Predictions of a model fitted to DFT for possibly hypothetical materials (not calculations)

Within ML-r²SCAN, AgIr4Te8 [C2/m] is found to have a hyperbolic bandwidth of 0.005 eV.
PdRh8 [I4/mmm] was studied in ML-r²SCAN, where its hyperbolic bandwidth equals 0.000 eV.
SrMg11Sn [C2/m] was studied in ML-r²SCAN, where its hyperbolic bandwidth equals 0.000 eV.
Within ML-r²SCAN, MgRh6In4 [P-6] is found to have a hyperbolic bandwidth of 0.000 eV.
Mg4Pt2GeSi [P-6m2] was studied in ML-r²SCAN, where its hyperbolic bandwidth equals 0.246 eV.
Within ML-r²SCAN+rVV10, Sr2Ag3ZnBi4 [P-4m2] is found to have a hyperbolic bandwidth of 0.757 eV.
La6PtAg5 [Cmmm] was studied in ML-r²SCAN, where its hyperbolic bandwidth equals 0.000 eV.
Within ML-r²SCAN, TaBa6Cu5 [Cmmm] is found to have a hyperbolic bandwidth of 0.000 eV.